Sr4Si3Sn8GePd4 (space group R3m) was studied in ML-r2SCAN+rVV10, where its elastic stiffness C13 equals 52 GPa. Within ML-DFT-r2SCAN, BaIr₃In₂ (space group No. 191) is found to have an elastic stiffness C13 of 100 GPa. Within ML-DFT-r2SCAN, Sc5PtSn4 (space group P4/mmm) is found to have an elastic stiffness C13 of 62 GPa. Within ML-DFT-r2SCAN, La₂SrBi (space group No. 139) is found to have an elastic stiffness C13 of 19 GPa.